According to ML-DFT-r2SCAN, Sr2Pd3O8 (space group No. 12) has an ε(0) of 10.9.
At the ML-r2SCAN and HSE06 level, C4H11NO4 (space group No. 29) shows an ε(0) of 4.01.
At the ML-DFT-r2SCAN level, Ba3Sr3Al4Cl4O10 (space group No. 139) shows an ε(0) of 12.6.
According to ML-r2SCAN+rVV10, Na2SnGeI3Br3 (space group No. 146) has an ε(0) of 15.7.
According to ML-r2SCANh, CaMgW4O14 (space group No. 164) has an ε(0) of 6.21.
At the ML-DFT-r2SCAN level, Cs2ZnO2 (space group No. 14) shows an ε(0) of 10.4.
At the ML-r2SCAN+U+rVV10 and HSE06 level, MnCo2NiF9 (space group No. 14) shows an ε(0) of 6.03.
According to ML-r2SCAN+U and HSE06, Li3ScO3 (space group No. 2) has an ε(0) of 12.9.
At the ML-r2SCAN+rVV10 and HSE06 level, PrIn7Te15Se5 (space group No. 8) shows an ε(0) of 22.9.
According to ML-r2SCANh, Li2Zr4O9 (space group No. 12) has an ε(0) of 14.9.
According to ML-DFT-r2SCAN, LaMg3As3 (space group No. 62) has an ε(0) of 21.8.
At the ML-r2SCAN and HSE06 level, Ca5Mn8O13 (space group No. 160) shows an ε(0) of 18.0.